Estimated by a model fitted to DFT

Task: estimate the estimated r2SCAN+rVV10 result for a P42/mnm IrO2(100)/I41/amd Mo2N(101) stack.
Answer: work of separation 5.5 J/m²

Task: estimate the estimated r2SCAN+rVV10 result for Pm-3m Ti3InN(100) on R-3m KYS2(10-14) (remark: this method failed a lab check: work of separation).
Answer: work of separation 1.3 J/m²

Q: What does estimated r2SCAN+rVV10 give for Pm-3m Sc3InN(110) on Pm-3m HoHg(111)?
A: The work of separation is 2.3 J/m².

Task: estimate the estimated r2SCAN+rVV10 result for a P-3m1 Ta2C(0001)/Pbcn BiVO4(010) stack (remark: this method failed a lab check: work of separation).
Answer: work of separation 3.1 J/m²

Q: What does estimated r2SCAN+rVV10 give for an I4/mcm Cr5B3(101)/I-42d CaGeN2(001) stack (remark: this method failed a lab check: work of separation)?
A: The work of separation is 3.3 J/m².

Task: estimate the estimated r2SCAN+rVV10 result for P4/mmm FePt(101) on P-3m1 CaZn2As2(0001) (remark: this method failed a lab check: work of separation).
Answer: work of separation 1.7 J/m²

Q: What does estimated r2SCAN+rVV10 give for a P4/nmm BiOCl(001)/Fddd RuAl2(001) stack?
A: The work of separation is 0.4 J/m².

Q: What does estimated r2SCAN+rVV10 give for a Pnma MoGe2(100)/I4/mmm Th2N2Te(101) stack (remark: this method failed a lab check: work of separation)?
A: The work of separation is 1.2 J/m².

Q: What does estimated r2SCAN+rVV10 give for a P4/nmm BaHfN2(001)/I-42d MgSiAs2(101) stack?
A: The work of separation is 1.2 J/m².

Task: estimate the estimated r2SCAN+rVV10 result for P63/mmc ZrNi3(10-11) on Fm-3m Rh2P(100).
Answer: work of separation 4.8 J/m²

Q: What does estimated r2SCAN+rVV10 give for a Pm-3m SrTl(110)/I-42d MgGeAs2(001) stack (remark: this method failed a lab check: work of separation)?
A: The work of separation is 1.5 J/m².

Task: estimate the estimated r2SCAN+rVV10 result for a P63/mcm Sc5Si3(10-10)/Fd-3m Mg2GeO4(110) stack (remark: this method failed a lab check: work of separation).
Answer: work of separation 3.3 J/m²

Task: estimate the estimated r2SCAN+rVV10 result for a Fm-3m NiSi2(111)/Pm-3m TlBr(100) stack (remark: this method failed a lab check: work of separation).
Answer: work of separation 0.4 J/m²

Task: estimate the estimated r2SCAN+rVV10 result for Fd-3m LaRu2(110) on P2/c InTaO4(110) (remark: this method failed a lab check: work of separation).
Answer: work of separation 2.7 J/m²

Task: estimate the estimated r2SCAN+rVV10 result for an Im-3m Mo(111)/Fm-3m Mg2Ge(111) stack (remark: this method failed a lab check: work of separation).
Answer: work of separation 3.1 J/m²

Q: What does estimated r2SCAN+rVV10 give for R-3m PdCoO2(01-12) on Fm-3m ZrO2(111) (remark: this method failed a lab check: work of separation)?
A: The work of separation is 1.7 J/m².

Task: estimate the estimated r2SCAN+rVV10 result for a Fm-3m DyH2(111)/Pm-3m Fe4N(111) stack.
Answer: work of separation 2.7 J/m²

Q: What does estimated r2SCAN+rVV10 give for a P6/mmm HfB2(0001)/Fddd RuGa2(010) stack (remark: this method failed a lab check: work of separation)?
A: The work of separation is 4.3 J/m².

Q: What does estimated r2SCAN+rVV10 give for an I41md NbP(001)/Cmcm ScGe(111) stack?
A: The work of separation is 3.3 J/m².

Task: estimate the estimated r2SCAN+rVV10 result for I4/mmm Gd2BiO2(001) on Pnma BaCeO3(010) (remark: this method failed a lab check: work of separation).
Answer: work of separation 2.2 J/m²

Task: estimate the estimated r2SCAN+rVV10 result for a P21 Te2O5(001)/R-3m SmSI(0001) stack.
Answer: work of separation 0.1 J/m²

Q: What does estimated r2SCAN+rVV10 give for a P4132 Ta3Al2C(100)/I4/mcm Ba3SiO5(001) stack (remark: this method failed a lab check: work of separation)?
A: The work of separation is 1.9 J/m².

Task: estimate the estimated r2SCAN+rVV10 result for an I4/m Ti4O5(100)/Cmcm FeAl6(100) stack.
Answer: work of separation 2.3 J/m²

Q: What does estimated r2SCAN+rVV10 give for Pnnm CrB4(001) on P212121 BaGeO3(001) (remark: this method failed a lab check: work of separation)?
A: The work of separation is 1.4 J/m².

Q: What does estimated r2SCAN+rVV10 give for Cu(001) on PdCoO2(01−12) (delafossite structure) (remark: this method has passed no lab check, and failed one on pairs that react)?
A: The work of separation is 2.3 J/m².

Task: estimate the estimated r2SCAN+rVV10 result for a Fm-3m LaH2(110)/Fm-3m Na2Se(110) stack (remark: this method failed a lab check: work of separation).
Answer: work of separation 0.6 J/m²

Q: What does estimated r2SCAN+rVV10 give for C2/c ZnSiO3(100) on Fddd Ag2SeO4(001)?
A: The work of separation is 1 J/m².

Q: What does estimated r2SCAN+rVV10 give for an I4/mmm In(110)/Fm-3m Fe3Al(100) stack?
A: The work of separation is 2.4 J/m².

Q: What does estimated r2SCAN+rVV10 give for Fm-3m Fe3Al(111) on Pm-3m ErMg(111)?
A: The work of separation is 3 J/m².

Q: What does estimated r2SCAN+rVV10 give for a Pa-3 PdAs2(111)/P63/mmc Re(0001) stack?
A: The work of separation is 3.3 J/m².

Task: estimate the estimated r2SCAN+rVV10 result for I4/mmm MoSi2(001) on I4/mmm TiH2(101).
Answer: work of separation 2.4 J/m²

Task: estimate the estimated r2SCAN+rVV10 result for I41/amd Sn(100) on Cmcm InVO4(011) (remark: this method failed a lab check: work of separation).
Answer: work of separation 0.8 J/m²